A fitted model's guesses for known or invented materials (not calculations).

Cs$_6$Ni$_9$Se$_8$S$_4$ in Fmmm (absolute temperature 300 K) was studied in ML-r2SCAN+rVV10, where its frequency ω at which the normalized cumulative κ$_L$ reaches 50% equals 36.0 cm-1.
Within ML-DFT (r2SCAN), NaAgZr$_2$F$_{11}$ in P-1 (absolute temperature 300 K) is found to have a frequency ω at which the normalized cumulative κ$_L$ reaches 50% of 48.7 cm-1.
Ca$_5$Mg$_5$AgSb$_3$O$_{18}$ in P2$_1$ (absolute temperature 300 K) was studied in ML-DFT (r2SCAN), where its frequency ω at which the normalized cumulative κ$_L$ reaches 50% equals 59.7 cm-1.
RbRhO$_2$ in R-3m (absolute temperature 300 K) was studied in ML-DFT (r2SCAN), where its frequency ω at which the normalized cumulative κ$_L$ reaches 50% equals 127 cm-1.